Surrogate-model predictions

When Se on Si's site next to interstitial H in 4H-SiC (P63mc) is calculated with ML-predicted DFT-HSE06, the Eb (positive = bound) for Se_{Si}^× + H_{i}′ → (Se_{Si}–H_{i})′ is 0.54 eV.